Estimates from a network trained on simulations for real and hypothetical materials (not first-principles results).

## a-Ta0.63Nb0.25Y0.12O2.38
ML-r²SCAN+rVV10 results
remark: a learned potential made the glass
material density: 6.52 g/cm³

## La2IrAlH12 (space group I-42d), (110) slab
ML-DFT (r2SCAN) results
ionization potential (IP): 5.93 eV